Estimated by a model fitted to DFT

Calculations on the Ta-on-Si substitution as a nearest neighbour of an interstitial Li atom in 3C-SiC with ML-estimated HSE06 yield a neutral binding energy of -0.22 eV.
With surrogate HSE06, we obtain for the nearest-neighbour pair of substitutional Re on the Mg site and La substituting for Mg in rock-salt MgO a binding energy associated with La_Mg(+1) + Re_Mg(-1) + e⁻ → La_Mg–Re_Mg(-1) of 1 eV.
Calculations on Cl substituting F and migrating via a F vacancy carrying total charge -1 in fluorite CaF2 with ML-HSE06 yield a migration barrier of 2.92 eV.
Calculations on La on O's site next to Mo on La's site in rhombohedral LaAlO3 in R-3c with surrogate HSE06 yield a binding energy (Fermi level at mid-gap) of 1.12 eV.
Calculations on the Ni interstitial with the Sn-on-Ga substitution as its nearest neighbour in wurtzite GaN with surrogate HSE06 (remark: shallow levels aren't counted) yield a +2/+1 level, VBM-referenced of 1.21 eV.
With surrogate r²SCAN, we obtain for vanadium migration by the interstitial mechanism in BAs in F-43m (zinc-blende, charge +2) a migration barrier of 2.62 eV.
Calculations on one Cr atom in an interstitial position directly beside Ti occupying one Ga site in ZB GaAs with ML-HSE06 yield a defect-pair binding energy for Ti_Ga(0) + Cr_i(0) → Ti_Ga–Cr_i(0) of 0.43 eV.
With surrogate HSE06, we obtain for a cobalt atom at an interstitial site beside a V_Si vacancy in silicon (remark: shallow levels aren't counted) a transition level above valence band (+1/0) of 0.13 eV.
With estimated HSE06, we obtain for W on interstitial sites, q = +1 in Y3Al5O12 in Ia-3d (garnet) a diffusion barrier of 1.3 eV.
Calculations on Ga on N's site next to Mn on Al's site in wurtzite AlN with estimated HSE06 (remark: shallow levels aren't counted) yield a transition level above valence band (0/-1) of 3.26 eV.
With surrogate r2SCAN, we obtain for migration of interstitial phosphorus in BeO in P63mc (wurtzite, charge +1) a migration barrier of 1.47 eV.
With surrogate HSE06, we obtain for the Se_O substitutional defect adjacent to substitutional Ag on the Hf site in ferroelectric orthorhombic HfO2 (remark: shallow levels aren't counted) a +1/-1 level relative to the VBM of 2.09 eV.
With estimated HSE06, we obtain for the nearest-neighbour pair of Li at a site normally held by Ti and a single Fe atom replacing Ti in tetragonal SrTiO3 (remark: shallow levels aren't counted) a transition level above valence band (-2/-4) of 1.24 eV.
Calculations on a nearest-neighbor pair of a Li_i interstitial and a Ga atom at an interstitial site in monoclinic Ga2O3 with ML-predicted HSE06 yield a binding energy (positive if they attract) (Fermi level at the conduction band's bottom) of -0.02 eV.
With ML-predicted HSE06, we obtain for a nearest-neighbor pair of a N vacancy and Ca substituting for B in bulk hexagonal BN (remark: shallow levels aren't counted) a +1/0 level below the conduction band minimum of 4.27 eV.
Calculations on a complex of aluminum substituting for zirconium and scandium replacing a zirconium atom in Hf0.5Zr0.5O2 in hafnia's polar orthorhombic form, with Hf and Zr in alternate (001) planes with ML-HSE06 (remark: shallow levels aren't counted) yield a transition level below conduction band (0/-2) of 4.08 eV.